compound	space group	system	theory	remark	result
HfZrCu2Sn4 (111) surface	Fmm2, No. 42	-	ML-LDA	-	surface energy 1.34 J/m2
Mg2Sc3TiO8	R-3m, No. 166	-	ML-r²SCAN	-	hole mass 14.2 m_e
BaHf2CuAs4	Cmcm	-	ML-HSE	-	estimated band gap 0.00 eV
C9H16B9BrO	P-1, No. 2	-	ML-r²SCAN+rVV10	-	hole mass 14.2 m_e
ZnSc2O4	Fd-3m	neutral Zn vacancy, Zn-rich	ML-r²SCAN	-	formation energy 6.90 eV
Sc2OsGe2	C2/m, No. 12	-	ML-r²SCAN	-	phonon-limited resistivity at 300 K 136 μΩ cm
P63mc BeO(10-10) on P4/nmm LaOF(100)	-	-	ML-r²SCAN+rVV10 with HSE06 band edges	-	valence offset (film less substrate) -0.93 eV
4H-SiC(000-1)–HfZn2 interface	-	-	ML-r²SCAN with HSE06 band edges	this method failed a lab check	electron barrier 1.53 eV